Rb3BaGa2P5O18 (P-62m) by ML-DFT (r2SCAN) -> distance to the next valence band 0.002 eV